ML-HSE06 gives ZnAlAsS (I2_12_12_1, orthorhombic) an estimated band gap of 2.39 eV.
ML-HSE06 predicts that YbDy3Mg2Cr2O12 (C2, monoclinic) (remark: 4f levels left out) has an estimated band gap of 2.31 eV.
ML-HSE06 predicts that alpha-PrB3O6 (remark: 4f levels left out) has an estimated band gap of 7.43 eV.
ML-HSE06+D3 gives K2PtRh2Se6 (C2/m, monoclinic) an estimated band gap of 1.57 eV.
ML-HSE06 gives Zr6Nb4ZnFeBi3 (Cm, monoclinic) an estimated band gap of 0.00 eV.
ML-HSE06 gives NaSrGaGe3O9 (P2_12_12_1, orthorhombic) an estimated band gap of 4.98 eV.
ML-HSE06 predicts that Zr3Ni4Bi4 (P-43m, cubic) has an estimated band gap of 0.68 eV.
ML-G0W0 with spin-orbit coupling gives K2Cu4Sc4S9 (I-4m2, tetragonal) an estimated band gap of 1.87 eV.
ML-HSE06 predicts that ZnIn4Te2Se4S (P1, triclinic) has an estimated band gap of 1.74 eV.
ML-HSE06 predicts that CaScInTeSe6 (C2, monoclinic) has an estimated band gap of 1.58 eV.
ML-HSE06 gives Nd2MgGe2 (P4/mbm) (remark: 4f levels left out) an estimated band gap of 0.00 eV.
ML-HSE06 gives Zr2FePd3Si4 (P-4m2) an estimated band gap of 0.00 eV.
ML-HSE06 predicts that Na4La3Sc3Te4Se8 (C2/m, monoclinic) has an estimated band gap of 1.45 eV.
ML-HSE06 predicts that Ta3PoCl7 (Pnna, orthorhombic) has an estimated band gap of 1.46 eV.
ML-HSE06 gives TlAlH4 (F-43m, cubic) an estimated band gap of 3.60 eV.
ML-HSE06 predicts that LiBeSb (F-43m, cubic) has an estimated band gap of 1.22 eV.
ML-HSE06 gives BeCd2As2 (P-3m1, trigonal) an estimated band gap of 0.41 eV.
ML-HSE06 gives AgMgO(AsO4) (P-1, triclinic) an estimated band gap of 2.27 eV.
ML-HSE06 predicts that Na2MnHS4 (I-4, tetragonal) has an estimated band gap of 0.70 eV.
ML-HSE06 gives La8Sb5Te (I-4) an estimated band gap of 0.00 eV.
ML-HSE06 gives ErU2SbH4 (P4/nmm, tetragonal) (remark: 4f levels left out) an estimated band gap of 0.00 eV.
ML-GW (G0W0 from r2SCAN) predicts that Na3SmCl6 (R-3, rhombohedral) (remark: 4f levels left out) has an estimated band gap of 8.62 eV.
ML-G0W0 with spin-orbit coupling predicts that Rb4Na2AlGaAs4 (Ibam, orthorhombic) has an estimated band gap of 1.99 eV.
ML-HSE06 gives SrAg3Au3F17 (R3m, rhombohedral) an estimated band gap of 0.70 eV.
ML-HSE06 gives PrTm3S6 (P2_1/m, monoclinic) (remark: 4f levels left out) an estimated band gap of 1.82 eV.
ML-HSE06 gives OCl6F2 (C2/m) an estimated band gap of 2.81 eV.
ML-HSE06 predicts that La5Mn6Zn4In3Ag6Sb3 (Amm2) has an estimated band gap of 0.00 eV.
ML-G0W0 with spin-orbit coupling predicts that Rb4CaBi2 (R-3m, rhombohedral) has an estimated band gap of 0.97 eV.
ML-G0W0 with spin-orbit coupling predicts that Mg4V3O7 (R-3, rhombohedral) has an estimated band gap of 3.29 eV.
ML-HSE06 gives NaSr8Mn15Sb16 (Cm, monoclinic) an estimated band gap of 0.44 eV.
ML-HSE06 gives LaIn2GaN4 (I-42m, tetragonal) an estimated band gap of 1.56 eV.
ML-HSE06 predicts that AlIn4Ga3S8 (P4/mbm) has an estimated band gap of 0.72 eV.